# Predictions of a model fitted to DFT for materials that may not exist (not calculations)

interface of Ga₀.₅Al₀.₅As with Ge (substrate: In₀.₅₆₂₅Ga₀.₄₃₇₅P(001)) by ML-HSE06+SOC → predicted bandgap of Ge 0.6 eV
Ba3SiS5 (P212121), at 300 K by ML-r2SCAN → volumetric heat capacity at constant volume 1.4 MJ/(m³ K)
Ag₂HfP₂S₆ (C2/c) by ML-r2SCAN+rVV10 → negative ratio of transverse to axial strain 0.30
La2Pd3 (Cmce) by ML-r2SCAN → calculated density 8.7 g/cc